Formula	Space group	Functional	Density [g/cm³]
LiSbSe2	Pnma	ML-DFT (r2SCAN)	4.63
Rb₃CsS₂	Pmc2₁, No. 26	ML-r2SCAN+rVV10	3.51
MoAg₃O₄	P4₁22, No. 91	ML-DFT (r2SCAN)	7.01
Au₂Pd₃₅Ag₁₇Mg₇Sr₈	P4mm, No. 99	ML-DFT (r2SCAN)	9.2
Pt₇DySi₂	I4/mmm, No. 139	ML-DFT (r2SCAN)	16.4
CaMg₂Ba	Cmcm, No. 63	ML-DFT (r2SCAN)	2.49
RhRuV	P6₃/mmc, No. 194	ML-DFT (r2SCAN)	10.5
SrP₅	Pnma, No. 62	ML-DFT (r2SCAN)	3.03
HgAg₂GeS₄	Pmn2₁, No. 31	ML-hybrid DFT (HSE06)	5.47
Bi₂N	C2/m, No. 12	ML-r2SCAN+rVV10	7.95
RuMnSe₃F	C2/m, No. 12	ML-r2SCAN+rVV10	6.20
NiTaGaS₃	P2₁/m, No. 11	ML-DFT (r2SCAN)	5.85
Cu₃₆Zn₈Ca₉Sr₃	Pm, No. 6	ML-DFT (r2SCAN)	6.24
RuIn₆La₁₇O₃₆	P1, No. 1	ML-DFT (r2SCAN)	6.35
BaUSiSe6	Pm	ML-DFT (r2SCAN)	5.58
Sc₂MnO₄	Fd-3m, No. 227	ML-DFT (r2SCAN)	4.07
V₃Nb₂Si₃	Amm2, No. 38	ML-DFT (r2SCAN)	6.22
Y8Te3Os4PtC4	P4/mmm	ML-DFT (r2SCAN)	8.55
GaCo₃Cr₂	P6₃/mmc, No. 194	ML-DFT (PBEsol)	8.87
FeSc₂O₆Te	Pbcm, No. 57	ML-r2SCAN+rVV10	4.90
Co5B2As	I4/mcm	ML-DFT (r2SCAN)	8.24
Y3Ru3Ba	Cmcm	ML-DFT (r2SCAN)	6.70
Pt₂Mo	R-3m, No. 166	ML-vdW-DF3-opt2	17.8
Sn₆LaZr	R-3m, No. 166	ML-DFT (r2SCAN)	7.33